According to ML-r2SCAN+rVV10 with HSE06 band edges, the Sc(10-10)/single-layer MoSi2N4 junction (remark: this method failed a lab check) has a barrier height ΦBn of -0.13 eV.
At the ML-r2SCAN+rVV10 with HSE06 band edges level, monolayer ZrNCl on Tl(10-10) (remark: this method failed a lab check) shows a barrier height ΦBn of 0.13 eV.
According to ML-r2SCAN+rVV10 with HSE06 band edges, the NiTe2/single-layer MoTe2 junction (remark: this method failed a lab check) has a barrier height ΦBn of 0.74 eV.
According to ML-r2SCAN+rVV10 with HSE06 band edges, the Cd(0001)/single-layer PtSe2 junction (remark: this method failed a lab check) has a barrier height ΦBn of 0.55 eV.
According to ML-r2SCAN+rVV10 with HSE06 band edges, the AuAl2(111)/single-layer phosphorene junction (remark: this method failed a lab check) has a barrier height ΦBn of 0.42 eV.
At the ML-r2SCAN+rVV10 with HSE06 band edges level, the Zn(0001)/single-layer WSi2N4 junction (remark: this method failed a lab check) shows a barrier height ΦBn of 0.96 eV.
According to ML-r2SCAN+rVV10 with HSE06 band edges, the Rh(100)/single-layer PtS2 junction (remark: this method failed a lab check) has a barrier height ΦBn of 1.27 eV.
At the ML-r2SCAN+rVV10 with HSE06 band edges level, the Ni(111)/single-layer TiS3 junction (remark: this method failed a lab check) shows a barrier height ΦBn of 0.19 eV.
According to ML-r2SCAN+rVV10 with HSE06 band edges, the As(0001)/single-layer ZrSe2 junction (remark: this method failed a lab check) has a barrier height ΦBn of 0.23 eV.
According to ML-r2SCAN+rVV10 with HSE06 band edges, monolayer MoS2 on WSi2(110) (remark: this method failed a lab check) has a barrier height ΦBn of 0.50 eV.
According to ML-r2SCAN+rVV10 with HSE06 band edges, the In(001)/single-layer BiOBr junction (remark: this method failed a lab check) has a barrier height ΦBn of -0.38 eV.
According to ML-r2SCAN+rVV10 with HSE06 band edges, the Au(100)/single-layer PtTe2 junction (remark: this method failed a lab check) has a barrier height ΦBn of 0.79 eV.
According to ML-r2SCAN+rVV10 with HSE06 band edges, the Ru(10-10)/single-layer BiOCl junction (remark: this method failed a lab check) has a barrier height ΦBn of -0.29 eV.
At the ML-r2SCAN+rVV10 with HSE06 band edges level, the Y(0001)/single-layer MoSe2 junction (remark: this method failed a lab check) shows a barrier height ΦBn of 0.71 eV.
At the ML-r2SCAN+rVV10 with HSE06 band edges level, the Al(110)/single-layer BiOCl junction (remark: this method failed a lab check) shows a barrier height ΦBn of -0.41 eV.
At the ML-r2SCAN+rVV10 with HSE06 band edges level, the Zn(0001)/single-layer InSe junction (remark: this method failed a lab check) shows a barrier height ΦBn of 0.21 eV.
At the ML-r2SCAN+rVV10 with HSE06 band edges level, the Pt3Sn(111)/single-layer HfSe2 junction (remark: this method failed a lab check) shows a barrier height ΦBn of 0.32 eV.
According to ML-r2SCAN+rVV10 with HSE06 band edges, the Hf(10-10)/single-layer PtS2 junction (remark: this method failed a lab check) has a barrier height ΦBn of 2.04 eV.
According to ML-r2SCAN+rVV10 with HSE06 band edges, the Ni(111)/single-layer InSe junction (remark: this method failed a lab check) has a barrier height ΦBn of 0.35 eV.
At the ML-r2SCAN+rVV10 with HSE06 band edges level, the AuAl2(111)/single-layer WSSe (S side down) junction (remark: this method failed a lab check) shows a barrier height ΦBn of 0.45 eV.
At the ML-r2SCAN+rVV10 with HSE06 band edges level, monolayer GaTe on TiC(100) (remark: this method failed a lab check) shows a barrier height ΦBn of 0.91 eV.
According to ML-r2SCAN+rVV10 with HSE06 band edges, monolayer WSSe (Se side down) on PdTe2 (remark: this method failed a lab check) has a barrier height ΦBn of 1.37 eV.
At the ML-r2SCAN+rVV10 with HSE06 band edges level, monolayer PtTe2 on TiTe2 (remark: this method failed a lab check) shows a barrier height ΦBn of 0.84 eV.
According to ML-r2SCAN+rVV10 with HSE06 band edges, the Ni(111)/single-layer SnS2 junction (remark: this method failed a lab check) has a barrier height ΦBn of 0.33 eV.